crystal, space group, system, functional, remark, result
germanium monoxide, P21/c, -, ML-r2SCAN+U+rVV10, -, E_form -1.26 eV per atom
LaCuW2O8, P2/c, -, ML-DFT-r2SCAN, -, static k value 19.3
a-Al25.3Sr11.6Si4.6O58.6, -, -, ML-DFT-r2SCAN, a learned potential made the glass, predicted bandgap energy with band tails included 4.03 eV
Fe2CoNi9, P4/mmm, -, ML-DFT-r2SCAN, -, intraband plasma frequency 6.13 eV
Sr6H2SN4, P21/c, -, ML-DFT-r2SCAN, -, ε_∞ 4.84
Cu3W2O9, P-1, -, ML-r2SCAN+U+rVV10, -, E_form -1.56 eV per atom
Al7W12SO48, P1, -, ML-DFT-r2SCAN, -, predicted band-gap energy 1.10 eV
Al(111) on Ta2B(101) (CuAl2 structure), -, -, ML-r2SCAN+rVV10, this method failed a lab check, work of interfacial separation per unit area 3.72 J/m²
"Al0.3125Ga0.6875As/ZnS0.3125Te0.6875 heterojunction, strained to GaAs (110)", -, -, ML-HSE06 + spin-orbit coupling, this method failed a lab check, CBM of the second layer relative to the first layer 0.13 eV
copper gallium sulfide, I-42d, "N on the S site, under the most favorable growth conditions for the defect", ML-r2SCAN+rVV10 with HSE06 band edges, further charges may be stable, defect formation energy at mid-gap 1.52 eV
LiNbO3-type magnesium metastannate, -, Fe on the Mg site, ML-DD-RSH-CAM, further charges may be stable, (+/0) CTL above the VBM 4.38 eV
Tl2Nb6LiCl18, C2, -, ML-r2SCAN+U, -, E_form -1.56 eV per atom
a-SiAsSbSeS (atomic ratio Si:As:Sb:Se:S = 12:19:9:52:8), -, -, ML-DFT-HSE06, a learned potential made the glass, predicted electronic gap not counting tail states 2.42 eV
Mn2CO, P63/mmc, -, "ML-r2SCAN, quasi-harmonic to first order", -, r²SCAN orientation-averaged coefficient of linear thermal expansion at 300 K 10.4 ×10⁻⁶ K⁻¹
BiMgO2Br(110) surface, P4mm, -, ML-r2SCAN+rVV10, -, γ_surf 0.85 J/m²
InBi3Te6(11-20) surface, R3m, -, ML-RPBE, -, adsorption energy of atomic hydrogen at the GGA-RPBE level 0.49 eV
"a-Al–Lu–Si–O–N (25.7 at.% Al, 17.1 at.% Lu, 2.3 at.% Si, 27.5 at.% O and 27.5 at.% N)", -, -, ML-r2SCAN with HSE06's shift, a learned potential made the glass; this method failed a lab check, predicted optical band gap (Tauc) 3.95 eV
a-B18.8In6.6W6.6Ta2.8O65.1, -, -, ML-DFT-r2SCAN, a learned potential made the glass, static dielectric constant ε_0 7.8
Mo(110) on SiC(10−10) (4H structure), -, -, ML-r2SCAN+rVV10, this method failed a lab check, work of interfacial separation per unit area 4.08 J/m²
Nb9O21(AsO4), I-4, -, ML-DFT-HSE06, -, ε_∞ 4.70
a-FeCoSiN (atomic ratio Fe:Co:Si:N = 35:29:21:15), -, -, ML-DFT-r2SCAN, a learned potential made the glass, density ρ 6.86 g/cm³
U2H24RuC18S18, P-1, -, ML-DFT-HSE06, -, predicted band-gap energy 1.62 eV
RbSc3Te4, P63/mmc, -, ML-DFT-r2SCAN, -, B_0 43.0 GPa
AlAs/Zn0.25Cd0.1875Mg0.5625Se on AlAs(001), -, -, ML-HSE06 + spin-orbit coupling, this method failed a lab check, VBM of the first layer relative to the second layer 0.87 eV